These calculated values have been blurred a little, so none is exact

monoclinic HfO2, substitutional Y on the Hf site paired with substitutional Zr on the Hf site
functional: approximate hybrid DFT (HSE06)
E_bind (Y_Hf⁻¹ + Zr_Hf⁰ -> (Y_Hf–Zr_Hf)⁻¹, energy cost of separating the pair): 0.15 eV

α-quartz SiO2, substitutional N on the O site paired with substitutional S on the O site
functional: approximate hybrid DFT (HSE06)
remark: the host may rearrange around N_O–S_O(+2)
E_bind (N_O⁺¹ + S_O⁺¹ -> (N_O–S_O)⁺², energy cost of separating the pair): 1.99 eV

rhombohedral LaAlO3 (R-3c), F on O's site next to N on O's site
functional: approximate hybrid DFT (HSE06)
remark: the host may rearrange around F_O–N_O(+2)
E_bind (F_O⁺¹ + N_O⁺¹ -> (F_O–N_O)⁺², energy cost of separating the pair): 0.17 eV

α-Al2O3 (R-3c), C on Al's site next to interstitial H
functional: approximate hybrid DFT (HSE06)
remark: C_Al–H_i(-2) has rearranged away from the named sites
E_bind (C_Al⁻¹ + H_i⁻¹ -> (C_Al–H_i)⁻², energy cost of separating the pair): 3.77 eV

monoclinic ZrO2 (P21/c), Sr on Zr's site next to Y on Zr's site
functional: approximate hybrid DFT (HSE06)
remark: the host may rearrange around Sr_Zr–Y_Zr(0); the host may rearrange around Sr_Zr(0)
E_bind (Sr_Zr⁰ + Y_Zr⁰ -> (Sr_Zr–Y_Zr)⁰, energy cost of separating the pair): 0.78 eV

monoclinic Ga2O3, substitutional Al on the Ga site paired with substitutional Al on the Ga site
functional: approximate hybrid DFT (HSE06)
E_bind (neutral defects, energy cost of separating the pair): 0.25 eV

wurtzite AlN (P63mc), interstitial N next to interstitial N
functional: approximate hybrid DFT (HSE06)
remark: the host may rearrange around N_i–N_i(-4); N_i–N_i(-4) may not be converged
E_bind (N_i⁻³ + N_i⁻¹ -> (N_i–N_i)⁻⁴, energy cost of separating the pair): -0.38 eV

molybdenite (MoS2) (P63/mmc), substitutional F on the S site paired with substitutional Nb on the Mo site
functional: approximate hybrid DFT (HSE06)
E_bind (E_F = E_v + E_g/2, energy cost of separating the pair): 1.06 eV

bixbyite In2O3 (Ia-3), Sn on In's site next to interstitial F
functional: approximate hybrid DFT (HSE06)
remark: F_i can rearrange into a lower defect
E_bind (Sn_In⁺¹ + F_i⁻¹ -> (Sn_In–F_i)⁰, energy cost of separating the pair): 0.63 eV

wurtzite GaN, substitutional Fe on the Ga site paired with Be at an interstitial site
functional: approximate hybrid DFT (HSE06)
E_bind (neutral defects, energy cost of separating the pair): 2.24 eV